Output of a DFT surrogate for known or invented materials (not first-principles results).

ML-r2SCAN predicts that CFe2LaSi2Y [Cm] has a reflectance (450 nm) of 43.8 %.
ML-r2SCAN predicts that NaGaTe2 [Fdd2] has a zero point energy of 21.4 meV/atom.